Properties predicted by machine learning for possibly hypothetical materials:

When SrScZnTe2N [P-1] is calculated with ML-r2SCAN+rVV10, the estimated E_g is 1.18 eV.

We ran ML-DFT-r2SCAN on Zr3Bi [P21/m] and found that its estimated E_g is 0.00 eV.

When B2LuO6Y [P-1] is calculated with ML-DFT-r2SCAN, the estimated E_g is 5.67 eV.

We ran ML-r2SCAN+rVV10 on C6H10CdCl4N2 [P2_1/c] and found that its estimated E_g is 4.29 eV.